ML estimates for known or invented materials (not simulated directly)

formula; space group; method; elastic constant (C33) [GPa]
Ru2YSbO6; P1, triclinic; ML-r2SCAN+U; 203